Estimates, from a fitted model

# ML-estimated volume per atom [Å³]; ML-estimated thermal conductivity κ [W/(m K)]; ML-estimated bulk modulus [GPa]; ML-estimated linear coefficient of thermal expansion [×10⁻⁶ K⁻¹]; ML-estimated Debye temperature [kelvin]
ScNbS4, 20.9 3.11 50 11.5 310
GaKS2.8, 25.3 1.34 22 21.4 230
Ca2SnAg2 (P4/mbm), 25.1 29.6 49 19.7 230
BrC5CoGaH5O2, 13.15 2.30 14 21.3 240
Cs3ZnI5, 47.2 0.462 10 38.4 99
La9Ti2Ga3Fe3O25, 12.33 2.08 160 9.6 430
Cd4H7ClBrFO (P-1, triclinic), 14.64 0.81 23 24.5 190
TbH2S0.95Se0.05O5F, 11.05 1.37 63 16.7 370
BaTa2O6, 13.71 2.54 130 7.1 390
Ca2CoO4Cl (Pbcm, orthorhombic), 14.46 2.55 74 16.8 390
RuS, 14.75 16.5 190 8.8 410
V7Se10.4Te2.6 (P-1, triclinic), 20.6 1.68 44 14.8 200
KNaZnAsF9, 13.75 1.54 37 21.0 310
Ag12Sb3.88As0.12S13, 22.1 0.296 28 16.9 130
EuH4Pd6Br2O7 (C2/c, monoclinic), 13.69 2.86 66 12.6 240
SrH24C8O2F6, 8.95 1.54 12 29.9 290
BaCaNiBi2, 30.4 9.7 39 18.7 170
TaPNO6, 14.65 3.13 39 11.7 310
InH8Cs3F6, 16.58 0.76 14 33.6 170
As3CdCo2O8Tb, 13.88 1.67 80 10.7 330
BeSnP2, 19.68 19.3 80 5.5 440
Gd6SiCo2, 24.6 2.35 51 12.6 200
Cs2MnCl4, 32.2 0.83 18 30.0 170
Sr2YCl2F5, 16.94 1.63 64 20.7 330
PdLa2In2O7, 13.95 2.83 150 8.8 380
Na3GaB2O6 (P-1, triclinic), 11.34 2.15 60 17.8 440
H5I3O2SeY, 21.0 1.07 16 26.4 160
RbMoF6, 17.62 1.33 11 29.3 180
DyCa4Ge8, 22.5 10.1 59 15.7 300
Na2SiSe3, 26.1 0.94 23 24.9 200
AgSn, 22.2 55 62 19.1 190
SeF4, 15.68 1.28 11 35.9 180